These calculated values have been blurred a little, so none is exact.

For the (V_Be–V_O) defect complex in bromellite (BeO), approximate HSE06 hybrid DFT gives the transition level above valence band (-1/-2) as 5.73 eV.
In approximate HSE06 hybrid DFT, the transition level below conduction band (0/-1) associated with the (Hf_Si–Sn_Si) defect complex in alpha-quartz SiO2 (P3_221, trigonal) (remark: the host may rearrange around Hf_Si–Sn_Si(-1)) is 2.03 eV.
Modelling the (Pt_Si–C_i) defect complex in Si (remark: Pt_Si–C_i can rearrange into a lower defect; at or just beyond a band edge in HSE06) with approximate r2SCAN meta-GGA, one finds that the transition level above valence band (-1/-2) is about 0.99 eV.
The approximate HSE06 hybrid DFT top of the highest hop in which the guest moves for migration of the Ga_Zr–V_Zr pair in monoclinic ZrO2 (q=-5) (remark: The guest and the vacancy have formal charges of one sign, so they may repel, and be kept together only by the definition) is 1.2 eV.
Using approximate HSE06 hybrid DFT, we find that the migration barrier (within the (1 0 0) plane) for In migration by the interstitial mechanism in HfO2 (P21/c, monoclinic, charge +1) is 2.3 eV.
With approximate r2SCAN meta-GGA, the migration barrier (along [1 -1 -1]) for migration of the Si_Hf–V_Hf pair in monoclinic HfO2 (q=-4) is about 4.68 eV.
Entry for migration of the Cl_O–V_O pair in corundum Al2O3 (q=+1) (remark: At the highest saddle the closed shell isn't the lowest electronic state): approximate r2SCAN meta-GGA migration barrier (within the (0 0 1) plane) = 5.61 eV.
What does approximate r2SCAN+rVV10 with HSE06 band edges give for the valence offset (film less substrate) of C2/m Al2O3(100) on top of I4/mmm KrF2(112)? about 2.4 eV.
Within approximate HSE06 hybrid DFT, the binding energy (positive if they attract) (between neutral defects) for Al on Si's site next to Pt on Si's site in diamond cubic Si (Fd-3m) comes to about 1.68 eV.
Question: For an Al0.8125Ga0.1875P/AlAs0.125P0.875 heterostructure grown on GaP(001), what is the hole barrier from the first layer into the second in approximate HSE06 with spin–orbit coupling? Answer: -0.03 eV.
Turning to the (Be_Al–Mg_Al) defect complex in AlN, the approximate r2SCAN meta-GGA binding energy (positive if they attract) (Be_Al(0) + Mg_Al(0) → Be_Al–Mg_Al(0)) amounts to 0.24 eV.
The predicted segregation energy per defect for W Σ11(332) GB + P_i (site 2) + O_i (site 3), using approximate r2SCAN meta-GGA, is -2.89 eV.
Approximate r2SCAN meta-GGA predicts the segregation energy (from the interior of Ge) for N in place of Ge at the interface of GaAs on Ge(001) (1.55×10¹⁴ per cm²) to be -0.34 eV.
If approximate r2SCAN meta-GGA is used for Pt migration by the vacancy mechanism in Ti (P63/mmc, hcp, on Ti's site, paired with a vacancy of Ti), the resulting solute-vacancy binding energy (positive if they attract) is about 0.1 eV.
According to approximate HSE06 hybrid DFT, the binding energy (positive if they attract) (between neutral defects) for B on C's site next to interstitial F in 4H-SiC (P63mc) equals 3.16 eV.
